Approximate values from a learned model for known or invented materials (not simulated directly):

- mercury beryllium chloride HgBe$_{5}$Cl$_{12}$ in #12: ML-r2SCAN+U+rVV10 shifted to the HSE06 gap static index of refraction (electronic only) 1.7